# Surrogate-model predictions for possibly hypothetical materials (not simulated directly)

formula  space group  case  functional  remark  result
MnNMoO₆  Cc  -  ML-r2SCAN+U  -  predicted band gap 1.57 eV
K₃NaCaI₃Br₃  P2₁  -  ML-r²SCAN  -  bulk elastic modulus 14.3 GPa
Rb2ThTeO6  I41/amd  -  ML-r²SCAN  -  rigidity modulus 69 GPa
a-Zr₀.₄₄Hf₀.₂₅Ti₀.₁₆Y₀.₁₅O₁.₉₃  -  -  ML-r2SCAN+rVV10  a learned potential made the glass  formation energy -3.67 eV atom⁻¹
a-Hf₀.₃₈B₀.₂₂Ti₀.₂₁Nb₀.₁₉O₁.₉₈  -  -  ML-r2SCAN with HSE06's shift  a learned potential made the glass; this method failed a lab check  predicted Tauc optical gap 4.28 eV
Bi₂Cu₂O₅  C2/m  -  ML-r²SCAN  -  bulk elastic modulus 66 GPa
HfGe₅₃  F4̄3m  -  ML-r2SCANh  -  enthalpy of formation 0.02 eV atom⁻¹
CaTa₃B₄C₆  C2/m  -  ML-r²SCAN  -  intrinsic resistivity at 300 K 47 μΩ-cm
Mg5Zn10Te12F6  P-1  -  ML-r²SCAN  -  r2SCAN high-frequency relative permittivity 5.85
SnO2-terminated BaSnO₃(001)/Co(0001) interface  -  -  ML-r2SCAN+rVV10 with HSE06 band edges  -  electron Schottky barrier -0.12 eV
Ni₂₀Zn₂GaB₆(210) surface  Fm3̄m  -  ML-RPBE  -  DFT (RPBE) adsorption energy for O* -0.31 eV
CdZnGa₃As₃S₂(010) surface  Pmn2₁  from the bulk band edges  ML-HSE06  -  ionisation energy 5.24 eV
Ni₅O₈  P2/m  -  ML-r2SCAN+U  -  bulk elastic modulus 130 GPa
Ba2SiO4  Pnma  Cl on O's site, in the growth that favours it most  ML-r2SCAN with HSE06 band edges  further charges may be stable  midgap formation energy 1.84 eV
YMg₂UTi₅N₉  C2/m  -  ML-r²SCAN  -  rigidity modulus 154 GPa
monoclinic Ni₃Sn₄(001) on top of hexagonal Cd(101̄0)  -  -  ML-r2SCAN+rVV10  this method failed a lab check  interface separation energy 1.51 J/m^2
BaB₂O₄(110) surface  C2/c  from the bulk band edges  ML-HSE06  -  ionisation energy 6.87 eV
film of cubic TiPtGe(110) on SiO₂(001) (P4₁2₁2), lattice match 2  -  -  ML-r2SCAN+rVV10 with HSE06 band edges  -  valence band lineup (TiPtGe measured from SiO₂) 3.94 eV
C₁₃H₁₁NO₃S  P1̄  -  ML-r2SCAN+rVV10  -  effective hole mass 9.1 m_0
Tl₂SiF₆  Fm3̄m  -  ML-r²SCAN  -  effective hole mass 2.19 m_0
ordered Ca₂Mg₂PbSe₂.₅S₂.₅(201) surface  C2/m  -  ML-r²SCAN  -  specific surface energy 0.43 J/m^2
W  Im-3m  dilute Cr solute  ML-r²SCAN  -  solution energy relative to the elemental solute 0.36 eV
CuIr₄Sc₂  R3̄m  -  ML-r²SCAN  -  plasma energy 3.57 eV
PrCuO2  R-3m  -  ML-PBEsol+U  -  static dielectric constant κ 11.6